Machine-learning estimates, not calculations

The complex formed by iron incorporated on the hafnium sublattice and a manganese interstitial defect in monoclinic HfO2 was studied in ML-predicted HSE06, where its E_bind (Fe_Hf¹⁻ + Mn_i¹⁺ -> (Fe_Hf–Mn_i)⁰, energy cost of separating the pair) equals 1.49 eV.